The following values are all machine-learning estimates of the named functional's results, rather than calculations or measurements. Some random noise has been added.

Here the bulk-to-interface transfer energy (dopant energy at the best interface site minus that in the semiconductor) for the Ir2Si/Si(110) heterointerface hosting the N_i defect (remark: an idealized interface) is given by estimated r²SCAN as -1.0 eV.
The table lists the estimated HSE binding energy E_b (positive means attraction) for neutral defects for a Zn_{i}-Ni_{Ge} pair in zinc-blende GeSi (an ordered alloy) as 2.1 eV.
Q: What is the estimated r2SCAN+rVV10 work of adhesion (energy per area to part the interface into relaxed surfaces, leaving the impurity where the energy is lower) for the Co(0001)/TiN(110) (rock salt type) boundary decorated with 3.2 atoms/nm² of hydrogen (remark: this method has passed no lab check, and failed one on pairs that react)? A: about 2.8 J/m2.
Estimated r²SCAN segregation energy (best interface site versus semiconductor bulk, negative values favour pile-up) for a single tungsten interstitial in the interfacial region of PdGa5/Si(001) (remark: an idealized interface): about -2.0 eV.
Within the estimated r²SCAN approximation, the bulk-to-interface transfer energy (dopant energy at the best interface site minus that in the semiconductor) for nitrogen substituting for Si where Ni2B meets Si(001) (remark: an idealized interface) takes the value -3.09 eV.
The dopant segregation energy (best interface site relative to the semiconductor interior, negative if the interface is preferred) that estimated r²SCAN assigns to a substitutional beryllium atom at the boundary between Si(001) and a film of Nb2Se (remark: an idealized interface) is -1.9 eV.
We report the estimated HSE interstitial detachment energy (cost of moving the added interstitial far from the cluster, all species neutral) for the defect in diamond-cubic Ge (Fd-3m) made by adding an interstitial chlorine atom to the vacancy-centred Be3V cluster as 5.1 eV.
Q: What is the estimated HSE pair binding energy (positive = bound) for neutral defects for the complex formed by a barium substitutional on lanthanum and a sodium substitutional on lanthanum (Ba_La–Na_La) in rhombohedral lanthanum aluminium oxide? A: about -0.37 eV.
Entry for a Br substitutional on Si complexed with a Zn interstitial defect (Br_Si–Zn_i) in zinc-blende Si0.5Ge0.5 (chemically ordered alloy): estimated HSE binding energy Eb (energy released on pairing) for neutral pair from neutral constituents = 2.9 eV.
At the estimated HSE level, the binding energy (positive if they attract) (between neutral defects) for the (Nb_Cd + S_Te) complex in cubic cadmium(II) telluride is about 0.9 eV.
Estimated r²SCAN | an extra hafnium atom between lattice sites at the ErSi/Ge(110) interface (remark: an idealized interface) | best-site segregation energy (interface minus semiconductor interior) | about -2.6 eV
Estimated r²SCAN predicts the best-site segregation energy (interface minus semiconductor interior) for interstitial fluorine at the boundary between Si(111) and a film of Gd5Si3 (remark: an idealized interface) to be about -3.9 eV.
The trap binding energy (last interstitial only, all species neutral, positive if trapped) for the Zn_i defect bound to the Se4V cluster in diamond-cubic Ge (Fd-3m, no. 227), according to estimated HSE, is 1.40 eV.
